ML-r²SCAN+rVV10 with HSE06 band edges gives monolayer antimonene on TiC(100) (remark: this method failed a lab check) a φ_Bn of 0.9 eV.

ML-r²SCAN+rVV10 with HSE06 band edges gives 1L BiOI on a TiC(100) electrode (remark: this method failed a lab check) a φ_Bn of -0.2 eV.

ML-r²SCAN+rVV10 with HSE06 band edges predicts that 1L MoSe2 on a Fe(110) electrode (remark: this method failed a lab check) has a φ_Bn of 0.8 eV.

ML-r²SCAN+rVV10 with HSE06 band edges predicts that monolayer GaS on Mo(100) (remark: this method failed a lab check) has a φ_Bn of 1.5 eV.